Neural-network predictions for materials that may not exist (not calculations)

We ran ML-r2SCAN, from the Fermi surface on Ta3Hf (Immm) and found that its average plasma frequency ω_p is 5.9 eV.
We ran ML-r2SCAN with HSE06 band edges on the Zr(Lu) defect in InLu₃O₆ (P1̄, no. 2) (remark: further charges may be stable) and found that its donor level (0/+1) above E_v is 4.2 eV.
We ran ML-r2SCAN meta-GGA on the La/AlSb(001) contact and found that its γ_int is -2.7 J/m².
We ran ML-r2SCAN meta-GGA on the CoSi₂/ZnSe(110) contact and found that its γ_int is 1.7 J/m².